# Learned estimates of DFT results

Au2 Be6 Cu4 Mn1 Y1 [P6/mmm]
functional: ML-r²SCAN
plasma frequency: 4.23 eV

Ni5 Sb1 [Cmme]
functional: ML-r²SCAN
formation energy: -0.01 eV per atom

P-3m1 PdTe2(0001)/Cm ScAl3N4(010) [wurtzite (11-20)]
functional: ML-r2SCAN+rVV10 with HSE06 band edges
remark: this method failed a lab check
electron barrier: 3.02 eV

Ge1 La3 (100) [P42/n]
functional: ML-r²SCAN
work function: 2.69 eV

Ba2 Br1 N1 [R-3m]
functional: ML-HSE06
electronic permittivity: 4.68

H4 Li1 Y1 [P-42c]
functional: ML-r²SCAN
static dielectric constant: 13.6

Al7 Co2 Ga3 Zr2 [Pma2]
functional: ML-r²SCAN
bulk modulus: 122 GPa

glassy (TiO2)0.63(HfO2)0.22(SiO2)0.15
functional: ML-r2SCAN with HSE06's shift
remark: a learned potential made the glass; this method failed a lab check
predicted Tauc gap: 4.19 eV

Ca1 O6 Po1 Ra2 [R-3]
functional: ML-r²SCAN
hole mass: 2.96 m_e

C20H14Br4N6O6 [P212121], (010) surface, from the bulk band edges
functional: ML-r²SCAN
ionization energy: 6.01 eV

ordered ZnTe0.75S0.25 [C2]
functional: ML-r²SCAN
electron effective mass: 0.146 electron masses

Ca3 Mg1 N6 U2 [R-3m]
functional: ML-r²SCAN
formation energy: -1.51 eV per atom